ML estimates for real and hypothetical materials (not simulated directly):

We ran ML-r2SCAN+rVV10 with HSE06 band edges on a RhTe<sub>2</sub> contact to ML MoSSe (Se side down) (remark: this method failed a lab check) and found that its φ<sub>Bn</sub> is 1.19 eV.

We ran ML-r2SCANh on trigonal AgTbS<sub>2</sub> in P3m1, #156 (remark: 4f levels left out) and found that its predicted bandgap is 2.97 eV.

We ran ML-HSE06+SOC on the interface of GaP<sub>0.4375</sub>Sb<sub>0.5625</sub> with Al<sub>0.625</sub>Ga<sub>0.375</sub>As<sub>0.4375</sub>Sb<sub>0.5625</sub> on a (001) InP substrate (remark: this method failed a lab check) and found that its CBO (Al<sub>0.625</sub>Ga<sub>0.375</sub>As<sub>0.4375</sub>Sb<sub>0.5625</sub> − GaP<sub>0.4375</sub>Sb<sub>0.5625</sub>) is 0.29 eV.

We ran ML-r2SCAN+U on tetragonal RhMnGeO<sub>6</sub> in P4<sub>2</sub>nm, #102 and found that its effective mass (holes) is 3.23 m0.

We ran ML-r²SCAN on Cu3Se2 on c-BN(001) and found that its specific interfacial energy is 4.23 J m⁻².

We ran ML-r2SCAN+rVV10 with HSE06 band edges on Pt on Mg's site in CuMg2GaS4 in I-4 (remark: further charges may be stable) and found that its transition level ε(1+/0) measured from the VBM is 0.66 eV.

When the interface of BiAlO<sub>3</sub> with Ba<sub>0.5</sub>Sr<sub>0.5</sub>Zr<sub>0.25</sub>Ti<sub>0.75</sub>O<sub>3</sub> on a (001) Na<sub>0.5</sub>Ag<sub>0.5</sub>SbO<sub>3</sub> substrate is calculated with an ML model of a dielectric-dependent hybrid+SOC (remark: this method failed a lab check), the CBO (Ba<sub>0.5</sub>Sr<sub>0.5</sub>Zr<sub>0.25</sub>Ti<sub>0.75</sub>O<sub>3</sub> − BiAlO<sub>3</sub>) is 0.12 eV.

When the interface of β-Al<sub>1.5</sub>In<sub>0.25</sub>Ga<sub>0.25</sub>O<sub>3</sub> with β-Al<sub>0.5</sub>In<sub>0.25</sub>Ga<sub>1.25</sub>O<sub>3</sub> on a (010) β-Ga<sub>2</sub>O<sub>3</sub> substrate is calculated with an ML model of a dielectric-dependent hybrid+SOC (remark: this method failed a lab check), the VBO (β-Al<sub>1.5</sub>In<sub>0.25</sub>Ga<sub>0.25</sub>O<sub>3</sub> − β-Al<sub>0.5</sub>In<sub>0.25</sub>Ga<sub>1.25</sub>O<sub>3</sub>) is -0.29 eV.

When the Li<sub>Mg</sub> defect in trigonal MgCa<sub>2</sub>O<sub>3</sub> in P-3m1, #164 is calculated with an ML model of the study of a defect (r2SCAN, against HSE06's band edges) (remark: further charges may be stable), the ΔH<sub>f</sub> of the defect at E<sub>F</sub> = E<sub>VBM</sub> + E<sub>g</sub>/2 in its most favorable growth limit is -0.72 eV.

When the Hf<sub>5</sub>Si<sub>3</sub>/InAlAs<sub>2</sub>(001) interface is calculated with ML-r²SCAN, the specific interfacial energy is 0.33 J m⁻².

We ran ML-r²SCAN on a (1 0 0)-oriented surface of orthorhombic GaPtV in Cmmm, #65 and found that its work function φ is 4.47 eV.

We ran ML-HSE06+SOC on the interface of In<sub>0.25</sub>Ga<sub>0.75</sub>Sb with In<sub>0.75</sub>Al<sub>0.25</sub>P on a (110) GaSb substrate (remark: this method failed a lab check) and found that its CBO (In<sub>0.75</sub>Al<sub>0.25</sub>P − In<sub>0.25</sub>Ga<sub>0.75</sub>Sb) is -0.38 eV.

When the interface of CdTe with ZnTe on a (001) ZnTe substrate is calculated with ML-HSE06+SOC (remark: this method failed a lab check), the VBO (CdTe − ZnTe) is 0.21 eV.

We ran ML-r2SCAN+rVV10 with HSE06 band edges on a TaSe<sub>2</sub> contact to ML BiOI (remark: this method failed a lab check) and found that its φ<sub>Bn</sub> is 0.76 eV.

When tetragonal MgNaCsO<sub>2</sub> in I-4m2, #119 is calculated with ML-r²SCAN, the shear modulus is 25.9 GPa.

When a (0001)-oriented surface of trigonal SnGe<sub>2</sub>O<sub>6</sub> in P-31m, #162 is calculated with ML-r²SCAN, the surface formation energy is 1.64 J m⁻².